These calculated values have been blurred a little, so none is exact.

Density functional theory with approximate r2SCAN puts the (2+/+) level relative to the valence band maximum for a pair made of strontium on the hafnium site and tantalum on the hafnium site in orthorhombic Hf1 O2 (Pca2_1) (remark: the host may rearrange around Sr_Hf–Ta_Hf(+2); the host may rearrange around Sr_Hf–Ta_Hf(+1)) at -0.75 eV.
Density functional theory with approximate r2SCAN puts the (2+/0) level relative to the valence band maximum for a pair made of interstitial hydrogen and interstitial hydrogen in α-quartz GeO2 at 2.8 eV.
Going by approximate r2SCAN, the (+/0) level relative to the valence band maximum for aluminum on the hafnium site in monoclinic ordered Hf0.5Zr0.5O2 (Pc, ordered alloy) (remark: the host may rearrange around Al_Hf(+1)) should be -0.33 eV.
Turning to a pair made of a vacant oxygen site and interstitial hydrogen in sinoite (Si2N2O) (remark: v_O–H_i(+3) is lower with its parts further apart; the atom fills the vacancy), the approximate HSE06 (3+/+) level relative to the valence band maximum amounts to about -0.07 eV.
For the (0/2−) level relative to the valence band maximum of a pair made of the oxygen self-interstitial and the oxygen self-interstitial in baddeleyite (ZrO2) (remark: O_i–O_i(0) is lower with its parts further apart), approximate HSE06 yields 2.0 eV.
At the approximate PBE0 level, the (−/2−) level relative to the valence band maximum for a pair made of lithium on the zinc site and interstitial fluorine in monoclinic Ga1 In1 O4 Zn1 (P2/m, ordered alloy) (remark: Li_Zn–F_i can rearrange into a lower defect) is about 2.25 eV.
Density functional theory with approximate r2SCAN puts the (0/−) level relative to the valence band maximum for Be on Al's site next to C on N's site in wurtzite AlN (P63mc) at 0.78 eV.
